Estimated by a model fitted to DFT

Crystal  Theory  Remark  Interface separation energy [J/m^2]
film of cubic TiW(110) [bcc (110)] on cubic SnTe(110)  ML-estimated r2SCAN+rVV10  this method failed a lab check: work of separation  2.3
P63/mmc Ti3SiC2(0001) on Pm-3m HoTl(110)  ML-estimated r2SCAN+rVV10  -  3.23
film of monoclinic In2Ge2O7(010) on hexagonal Li3As(10-10)  ML-estimated r2SCAN+rVV10  -  1.71
film of orthorhombic Pd7Se4(010) on hexagonal Pt2Ge(10-10)  ML-estimated r2SCAN+rVV10  -  2.35
film of cubic CoAl2O4(100) on orthorhombic FeAs2(010)  ML-estimated r2SCAN+rVV10  -  1.15
film of tetragonal WB(001) on tetragonal TiSb2(101)  ML-estimated r2SCAN+rVV10  -  2.45
Pmn21 Ag3PS4(010) on P-3m1 CaMg2As2(0001)  ML-estimated r2SCAN+rVV10  -  0.71
Pm-3m TiRu(110) on P4/mmm SrNb4O6(001)  ML-estimated r2SCAN+rVV10  -  2.21
film of rhombohedral LaCuO3(01-12) on orthorhombic Bi2GeO5(100)  ML-estimated r2SCAN+rVV10  this method failed a lab check: work of separation  2.33
film of cubic YAg(110) on cubic ThN(100)  ML-estimated r2SCAN+rVV10  -  1.68
film of orthorhombic Sr3GeO(100) on cubic HoN(100)  ML-estimated r2SCAN+rVV10  -  0.78
film of cubic NdPt2(100) on cubic ZnS(110)  ML-estimated r2SCAN+rVV10  this method failed a lab check: work of separation  1.69
P-3m1 MgI2(0001) on P-3m1 Mg3Sb2(10-11)  ML-estimated r2SCAN+rVV10  -  0.21
film of monoclinic Al2O3(100) on cubic TiPtGe(110)  ML-estimated r2SCAN+rVV10  -  0.94
film of cubic C(110) on orthorhombic P2O5(100)  ML-estimated r2SCAN+rVV10  -  0.25
film of cubic PdGa(110) on cubic Mo3Ga(100)  ML-estimated r2SCAN+rVV10  -  3.74